Surrogate-model predictions:

| Formula | Functional | Schottky barrier height for electrons [eV] |
|---|---|---|
| RuAl(110) on Ca-ended CaZrO3(010) (orthorhombic perovskite structure) | ML-r2SCAN+rVV10 with HSE06 band edges | 1.92 |
| Mo(110) on CaF2(111) (fluorite structure) | ML-r2SCAN+rVV10 with HSE06 band edges | 3.23 |
| film of Au(111) on scheelite-structured CaWO4(001) | ML-r2SCAN+rVV10 with HSE06 band edges | 1.86 |
| film of Cu(111) on rock salt-structured SrO(001) | ML-r2SCAN+rVV10 with HSE06 band edges | 2.49 |